Read every value below as a machine-learned estimate of what the stated method would give, not as a calculation or measurement. Some random noise has been added.

Estimated binding energy (separated minus paired, all defects neutral) for Ni at an interstitial site paired with Hf substituting for Al at nearest-neighbour distance in AlN (estimated HSE06): 0.77 eV.
When the In-on-Sc substitution immediately neighbouring one H atom in place of a host O atom in Sc2O3 (Ia-3) is treated with estimated HSE06, the neutral-pair binding energy (positive when the pair is more stable than its separate neutral parts) is about 0.38 eV.
The estimated r2SCAN value of the relaxed work of separation (impurity left on the energetically preferred surface) for Pd(001) on B-ended CuAl2-type Mo2B(001) with Si at 0.89 monolayer coverage where the two meet (remark: not checked against measurements) is 2.9 J/m2.
Estimated r2SCAN+rVV10 impurity-modified work of separation for the Pd(001)/X2 oxyorthosilicate-type Y2SiO5(-111) stack with B at an areal density of 5.3 nm^-2 between the layers (remark: this method failed a lab check: a work of adhesion's change between two substrates): 1.23 J/m2.
Our estimated r2SCAN estimate of the solute segregation energy (energy with the dopant at its preferred interface site less that with it in the semiconductor) for the Te-on-Si substitution at the boundary between Si(111) and a film of Yb (remark: an idealized interface) is about -1.3 eV.
Modelling the Bi(0001)/fluorite-type NiSi2(110) stack with F impurities at 4.9e14 cm⁻² between the layers (remark: not checked against measurements) with estimated r2SCAN, one finds that the work of adhesion (energy per area to part the interface into relaxed surfaces, leaving the impurity where the energy is lower) is 0.0 J/m².
The segregation energy (final minus initial energy as the dopant leaves the semiconductor interior for the best interface site) obtained with estimated r2SCAN for one Mo atom in an interstitial position at the Si(001) face beneath a layer of amorphous SiO1.22N0.52 (remark: an idealized interface; a learned potential made the glass) is 0.6 eV.
For the relaxed film-substrate work of separation of Mo(110) bonded to V-ended A15-type V3Si(001) with 3.4e14 atoms/cm² of O in between (remark: this method has passed no lab check, and failed one on pairs that react), estimated r2SCAN+rVV10 yields about 3.0 J/m2.
Estimated r2SCAN+rVV10 film-substrate work of separation (including relaxation, with the impurity remaining on the surface where it is more stable) for CuAu(101)/rock salt-type NaF(001) with H at 7.2 atoms per nm² between film and substrate (remark: this method failed a lab check: a work of adhesion's change between two substrates): 0.30 J/m2.
Modelling an interstitial N atom adjacent to an interstitial Pt atom in hexagonal La2O3 with estimated HSE06, one finds that the binding energy (separated minus paired, all defects neutral) is about 4.0 eV.
For Ga substituting for Si and the Ca_Ge substitutional defect on neighbouring sites in SiGe (F-43m), we find the estimated HSE06 binding energy (neutral pair relative to its separate neutral parts, positive if bound) to be 0.98 eV.
[estimated HSE06] The binding energy of the added interstitial for interstitial F trapped by a vacancy with three Sn on neighbouring lattice sites in Si (Fd-3m) (remark: all defects neutral) is 2.5 eV.
System: wurtzite BeO with Sb on the O sublattice sitting right next to the Ag_Be substitutional defect; functional: estimated HSE06; neutral-pair binding energy (positive when the pair is more stable than its separate neutral parts): 2.41 eV.
Method: estimated r2SCAN; property: dopant segregation energy (positive if the dopant prefers the semiconductor interior to every interface site); structure: Ni at an interstitial site at the interface between GdSi2 and Ge(001) (remark: an idealized interface); value: -2.9 eV.
When the Cl_i defect and the Co-on-Ga substitution in adjacent positions in the zinc-blende GaP lattice is treated with estimated HSE06, the binding energy (drop in energy from two distant neutral defects to one neutral pair) is 0.8 eV.
